Machine-learning estimates, not calculations

We ran surrogate r2SCAN+rVV10 on a hexagonal Co(0001)/Bi2O2S(110) stack (remark: this method failed a lab check: work of separation) and found that its work of separation is 1.3 J m⁻².